Estimated by a model fitted to DFT

At the ML-predicted r2SCAN+rVV10 level, Cmc21 BaMgF4(010) on Pnma SrSnO3(001) shows an interfacial work of separation of 0.99 J/m^2.
According to ML-predicted r2SCAN+rVV10, tetragonal TaP(001) grown on spinel ZnAl₂S₄(100) (remark: this method failed a lab check: work of separation) has an interfacial work of separation of 2.46 J/m^2.
According to ML-predicted r2SCAN+rVV10, L10 NbIr(100) grown on trirutile MgSb₂O₆(001) (remark: this method failed a lab check: work of separation) has an interfacial work of separation of 4.94 J/m^2.
At the ML-predicted r2SCAN+rVV10 level, orthorhombic Ag₂BaSnSe₄(001) grown on cubic C(110) shows an interfacial work of separation of 1.26 J/m^2.
According to ML-predicted r2SCAN+rVV10, Pm-3m YbPd(110) on R-3m Bi(0001) has an interfacial work of separation of 1.17 J/m^2.
At the ML-predicted r2SCAN+rVV10 level, Cmcm YSi(111) on I41md TaAs(103) shows an interfacial work of separation of 1.99 J/m^2.
According to ML-predicted r2SCAN+rVV10, Fm-3m LaP(100) on P4/nmm PrOI(001) has an interfacial work of separation of 0.35 J/m^2.
At the ML-predicted r2SCAN+rVV10 level, I-42d CuAlTe2(110) on Pbcn CaB2O4(001) shows an interfacial work of separation of 0.39 J/m^2.
According to ML-predicted r2SCAN+rVV10, tetragonal MnIr(101) grown on fcc Co(110) has an interfacial work of separation of 4.33 J/m^2.
According to ML-predicted r2SCAN+rVV10, orthorhombic Nb₂B₃(010) grown on cubic Rb₂O(110) (remark: this method failed a lab check: work of separation) has an interfacial work of separation of 1.5 J/m^2.
At the ML-predicted r2SCAN+rVV10 level, tetragonal Rb₂HgO₂(101) grown on tetragonal CsAgO(110) shows an interfacial work of separation of 0.46 J/m^2.
According to ML-predicted r2SCAN+rVV10, hexagonal WB₂(0001) grown on hexagonal YGa₂(112̄0) has an interfacial work of separation of 3.76 J/m^2.
At the ML-predicted r2SCAN+rVV10 level, Pm-3m TbZn(111) on Im-3m Cs(111) shows an interfacial work of separation of 0.84 J/m^2.
According to ML-predicted r2SCAN+rVV10, hexagonal Mg(0001) grown on rhombohedral Ca₂PI(0001) (remark: this method failed a lab check: work of separation) has an interfacial work of separation of 0.16 J/m^2.
According to ML-predicted r2SCAN+rVV10, cubic DyH₂(111) grown on cubic Rb₂S(110) (remark: this method failed a lab check: work of separation) has an interfacial work of separation of 0.5 J/m^2.
At the ML-predicted r2SCAN+rVV10 level, scheelite CaWO₄(001) grown on cubic ZrO₂(110) shows an interfacial work of separation of 1.13 J/m^2.